Surrogate-model predictions

Compound  Space group  Case  Theory  Remark  Result
β-Si3N4  P63/m  single K atom replacing Si next to a single O atom replacing N  ML-estimated HSE06  shallow levels aren't counted  energy of the -2/-4 transition below the conduction band bottom 0.03 eV
Cu2O  Pn-3m  C on O's site next to interstitial vanadium (V, which isn't a vacancy)  ML-HSE  shallow levels aren't counted  E_CBM - E(1+/0) 1.08 eV
polar orthorhombic HfO2  -  Ni_Hf substitutional defect adjacent to Be occupying one Hf site  estimated HSE06  shallow levels aren't counted  ε(-2/-4) measured down from the conduction band edge 3.97 eV
wurtzite AlN  P63mc  nearest-neighbor pair of an extra, interstitial nickel atom and an extra, interstitial hydrogen atom  estimated HSE06  shallow levels aren't counted  CBM-referenced depth of ε(+3/+2) 5.07 eV
germanium  -  nearest-neighbour configuration of the Ni interstitial and an interstitial F atom  surrogate HSE06  shallow levels aren't counted  +1/-1 transition level relative to the CBM (downward) 0.64 eV
α-quartz SiO2  -  one Zn atom in place of a host Si atom and Ba at a site normally held by Si side by side  estimated HSE06  shallow levels aren't counted  depth of the -1/-2 level below the CBM 4.4 eV
ceria (CeO2)  Fm-3m  P_O substitution paired with Sc replacing a Ce atom  ML-estimated HSE06  shallow levels aren't counted  +4/+2 level below the conduction band minimum 1.66 eV
quartz-type GeO2  -  Y in place of one Ge atom beside W on the Ge site  ML-predicted HSE06  shallow levels aren't counted  E_C − ε(0/-1) 1.23 eV